Formula  Symmetry  System  Functional  Remark  Result
rhombohedral K2BaCr2O8  R-3m  (11-20)-oriented surface  ML-r2SCAN  -  VBM depth below vacuum 7.0 eV
AlAsSb (Sb content 62.5%)/In0.375Ga0.625As0.0625Sb0.9375 heterojunction, strained to InP (110)  -  -  ML-HSE06 + spin-orbit coupling  this method failed a lab check  valence band offset of the first layer with respect to the second layer -0.9 eV
β-Al0.25In0.5Ga1.25O3/β-Al1.25In0.5Ga0.25O3 heterojunction, strained to β-Al0.5In0.25Ga1.25O3 (−201)  -  -  an ML model of a dielectric-dependent hybrid + spin-orbit coupling  this method failed a lab check  conduction band offset of the second layer with respect to the first layer 0.6 eV
orthorhombic CoGePO5  Pbcn  -  ML-r2SCAN+U  without LO-TO splitting  highest optical phonon frequency at Γ 1179 1/cm